Estimates for ideal, clean interfaces

P-421m BaTe3(100) on P-3m1 Ag2BaS2(10-11); ML-estimated r2SCAN+rVV10; interfacial work of separation 0.45 J/m2
Ta2Se (001) with a Cu3Ge (100) overlayer; ML-estimated r2SCAN+rVV10; interfacial work of separation 0.69 J/m2
Ru2Si (001) with a Ni3Sn4 (20-1) overlayer; ML-estimated r2SCAN+rVV10; interfacial work of separation 3.11 J/m2
Ta4AlC3 (0001) with a Bi4Se3 (0001) overlayer; ML-estimated r2SCAN+rVV10; interfacial work of separation 2.6 J/m2
hexagonal NbN (10-12) with a SrHg (100) overlayer; ML-estimated r2SCAN+rVV10; interfacial work of separation 2.25 J/m2
Fm-3m Ir(111) on I41md TaAs(103); ML-estimated r2SCAN+rVV10; interfacial work of separation 3.38 J/m2
Sr2Sn (101) with an Ag (100) overlayer; ML-estimated r2SCAN+rVV10 (remark: this method failed a lab check: work of separation); interfacial work of separation 1.49 J/m2
Si (111) with a Hf5Si3 (0001) overlayer; ML-estimated r2SCAN+rVV10 (remark: this method failed a lab check: work of separation); interfacial work of separation 3.42 J/m2
ZnTe (111)B with a Bi2Te2Se (0001) overlayer; ML-estimated r2SCAN+rVV10; interfacial work of separation 0.28 J/m2
Cmmm Nb5B6(010) on Ccce AuSn4(010); ML-estimated r2SCAN+rVV10; interfacial work of separation 2.96 J/m2
I4/mcm CuAl2(110) on P63/mmc Hf3Al3C5(0001); ML-estimated r2SCAN+rVV10; interfacial work of separation 2.44 J/m2
WC (10-10) with a Pt2Si3 (0001) overlayer; ML-estimated r2SCAN+rVV10; interfacial work of separation 3.04 J/m2